| Crystal | Symmetry | Theory | Energy separation to the next conduction band [eV] |
|---|---|---|---|
| MgAl₃GeN₅ | No. 113 | ML-r2SCAN meta-GGA | 0.77 |
| C15H16Cl4Pd2Sn | C2/c | ML-r2SCAN+rVV10 | 0.02 |
| Sr4Pd2PtO10 | P21/c | ML-r2SCAN meta-GGA | 0.00 |
| Cs5LiO2Te | P4/mmm | ML-r2SCAN+rVV10 | 0.75 |
| Rb2BeSi4O10 | P21/c | ML-r2SCAN meta-GGA | 1.04 |
| GaH₂₄Se₄₁S₂ | No. 2 | ML-r2SCAN+rVV10 | 0.24 |
| TlCd₂Cu₂SbI₄ | No. 9 | ML-r2SCAN+rVV10 | 0.49 |
| LiYBr4 | P2/m | ML-r2SCAN+rVV10 | 1.02 |
| C₃H₃F₇O₃ | No. 2 | ML-r2SCAN+rVV10 | 0.09 |
| H₂₃C₂₄S₈NO₃ | No. 4 | ML-r2SCAN+rVV10 | 0.01 |
| EuF₄ | No. 11 | ML-r2SCAN meta-GGA | 0.01 |
| CsSi(Pa₂O₇)F | No. 4 | ML-r2SCAN meta-GGA | 0.02 |
| ZnGa2Te3S | P1 | ML-r2SCAN+rVV10 | 0.50 |
| Rb₂KAs₉ | No. 119 | ML-r2SCAN meta-GGA | 0.14 |
| La₃GaCl₅O₃F | No. 57 | ML-r2SCAN meta-GGA | 0.01 |
| RbMgVO₄ | No. 62 | ML-r2SCAN meta-GGA | 0.00 |
| Na₂Y₂Sc₂TeO₁₀ | No. 14 | ML-r2SCAN meta-GGA | 0.23 |
| barium orthoplumbate (Ba₂PbO₄) | No. 139 | ML-r2SCAN meta-GGA | 2.98 |
| KPaCl₆ | No. 148 | ML-r2SCAN+rVV10 | 0.06 |
| BiScS₃ | No. 161 | ML-r2SCAN+rVV10 | 0.11 |
| AgInGeS₄ | No. 82 | ML-r2SCAN meta-GGA | 1.43 |
| RbDyHf₃ZnTe₂Se₇ | No. 15 | ML-r2SCAN+rVV10 | 0.05 |
| K₅Rb₃Cl₈ | No. 166 | ML-r2SCAN+rVV10 | 1.02 |
| LiMg₂ReN₄ | No. 31 | ML-r2SCAN meta-GGA | 0.03 |
| C₄H₆N₆O₆ | No. 2 | ML-r2SCAN+rVV10 | 0.07 |
| In₂NdAlS₆ | No. 15 | ML-r2SCAN+rVV10 | 0.24 |
| Cs₄CuTa₃F₂₂ | No. 2 | ML-r2SCAN+rVV10 | 0.49 |
| lithium bromide (LiBr) | No. 225 | ML-r2SCAN+rVV10 | 2.08 |
| CsRb₂KBr₄ | No. 10 | ML-r2SCAN+rVV10 | 0.98 |
| Cs₃NaMg₄Al₄H₂₄ | No. 9 | ML-r2SCAN meta-GGA | 0.24 |
| C₁₅H₁₈Cl₂O | No. 5 | ML-r2SCAN+rVV10 | 0.06 |
| BaScIO₆ | No. 149 | ML-r2SCAN meta-GGA | 2.73 |